The numbers that follow are not calculations or measurements: all are machine-learned estimates of what the specified method would give. Some random noise has been added.

The entry for the Cl interstitial at the interface between amorphous Ho0.7Si0.3O1.41N0.16 and Ge(001) (remark: an idealized interface; a learned potential made the glass) records the ML-estimated r2SCAN segregation energy (energy change on moving the dopant from inside the semiconductor to its most stable interface site) as about -2.4 eV.
Method: ML-estimated HSE06; property: binding energy (drop in energy from two distant neutral defects to one neutral pair); structure: the O interstitial and Be on a host lattice site on neighbouring sites in Si; value: 1.07 eV.
The short answer is that the ML-estimated HSE06 pair stabilization energy (energy saved by combining two neutral defects into a neutral complex) for the nearest-neighbour configuration of a single Na interstitial and Cl on the O sublattice in Sc2O3 (Ia-3) is -0.10 eV.
Method: ML-estimated r2SCAN+rVV10; property: interfacial work of separation (both surfaces relaxed, impurity retained by the one that binds it more strongly); structure: an interface holding an amount of Si equivalent to 3/4 ML between NiAl(110) and fluorite-type CoSi2(111) (remark: this method has passed no lab check, and failed one on pairs that react); value: about 2.15 J/m².
Modelling Pt substituting for Te adjacent to S on the Mo sublattice in monolayer MoTe2 with ML-estimated HSE06, one finds that the binding energy (neutral pair relative to its separate neutral parts, positive if bound) is 1.5 eV.
At the ML-estimated r2SCAN level, the segregation energy for the Hf interstitial at the interface between RhGe and SiGe(110) (remark: an idealized interface) is -3.1 eV.
Property: impurity-modified work of separation; system: the Cu(001)/ruthenium diboride-type RuB2(110) junction incorporating Cl impurities at 4.6e14 cm⁻² (remark: this method has passed no lab check, and failed one on pairs that react); ML-estimated r2SCAN+rVV10 value: 1.48 J/m².
For rock salt-type ZrN(110) coated with Mo(110), with 3.4 atoms/nm² of N at the boundary (remark: not checked against measurements), the separation energy per unit area (after relaxation, impurity kept on the side that minimizes the energy) expected from ML-estimated r2SCAN is 2.8 J/m2.
Turning to the Pd2Ge (Fe2P type)/Si(111) heterointerface hosting Ti at an interstitial site (remark: an idealized interface), the ML-estimated r2SCAN minimum segregation energy (interface minus semiconductor interior, at the most favourable site) amounts to about -1.14 eV.
For an extra vanadium atom between lattice sites at the Ca5Si3/Ge(111) interface (remark: an idealized interface), we find the ML-estimated r2SCAN segregation energy (dopant energy at the best interface site minus that inside the semiconductor) to be -1.6 eV.
Here the defect-defect binding energy for a defect pair in GaN with the Si-on-N substitution next to Ni at a site normally held by Ga (remark: all defects neutral) is given by ML-estimated HSE06 as 2.78 eV.
The ML-estimated HSE06 data give the pair stabilization energy (energy saved by combining two neutral defects into a neutral complex) for monolayer MoTe2 in which a vacancy on the Mo sublattice has captured an extra F atom on the monolayer as about 1.1 eV.
For a substitutional As atom at the buried interface of ScSn2-covered Si(110) (remark: an idealized interface), the ML-estimated r2SCAN segregation energy (negative when the best interface site is more stable than a site inside the semiconductor) is -0.9 eV.
Based on ML-estimated r2SCAN+rVV10, the relaxed interfacial work of separation for the interface between Cu(001) and B-ended TiB2(0001) (aluminium diboride structure) containing C at an areal density of 5.1 nm^-2 (remark: this method has passed no lab check, and failed one on pairs that react) is estimated at about 3.34 J/m².
The ML-estimated HSE06 number for the binding energy (neutral pair relative to its separate neutral parts, positive if bound) of a defect pair in ZrO2 (P21/c) with substitutional F on the O site next to interstitial Pt is 0.3 eV.
